Estimated by a model fitted to DFT

Q: What does ML-predicted r2SCAN+rVV10 give for Fm-3m Th(110) on Pnma NiSi(111)?
A: The work of separation W_sep is 3.39 J/m^2.

Task: estimate the ML-predicted r2SCAN+rVV10 result for Rb3AuO(110) [Pm-3m] deposited on KH(100) [Fm-3m].
Answer: work of separation W_sep 0.23 J/m^2

Q: What does ML-predicted r2SCAN+rVV10 give for MoSi2(110) [I4/mmm] deposited on LaTe(100) [Fm-3m]?
A: The work of separation W_sep is 1.73 J/m^2.

Task: estimate the ML-predicted r2SCAN+rVV10 result for SrPd5(10-10) [P6/mmm] deposited on TiC(100) [Fm-3m].
Answer: work of separation W_sep 2.46 J/m^2